Estimates, from a fitted model

# ML-estimated electrical resistivity ρ [μΩ-cm]; ML-estimated shear modulus [GPa]; ML-estimated Debye temperature [K]
CuTe<sub>4</sub>Pd<sub>2</sub> 73 19.1 190
ScSn6Ni6 45 59 330
Sc<sub>6</sub>Al<sub>2</sub>Mn 100 42.3 400
LaSiRh (P2<sub>1</sub>/c) 110 23.3 220
TlSc<sub>2</sub> 120 38.4 270
YAl<sub>2</sub>MoC (Cmcm) 70 87 470
Co0.92Ni0.08Si 110 107 600
GdPdGe<sub>0.08</sub>Si<sub>0.92</sub> 120 49.7 260
Mn0.92Zn0.08Sb 110 32.0 250
CaP<sub>2</sub> 74 33.0 400
GeCoC (Pbca) 46 100 510
CeZn<sub>0.29</sub>In<sub>3.71</sub>Pd (Cmcm) 43 34.7 210
BaSe<sub>3</sub>W 350 17.4 170
Co<sub>1.25</sub>Ge<sub>0.95</sub>Sn<sub>0.05</sub> 100 76 390
Sr<sub>3</sub>SnN 310 30.6 260
PrPd3Si 66 41.6 250
Tb(FeIn)<sub>2</sub> (I4/mmm) 90 36.0 250
Ho<sub>3</sub>Au 120 19.0 160
V<sub>2</sub>Sn 110 68 380
B<sub>2</sub>Ir<sub>13</sub>Pr<sub>3</sub> 67 84 250
MoFe<sub>2</sub>Sn 130 73 350
SrSi2Ru (I41/amd) 120 51 340
tetragonal CeRu9Si4 (I4/mcm) 130 99 380
iron monoantimonide (FeSb) 260 57 320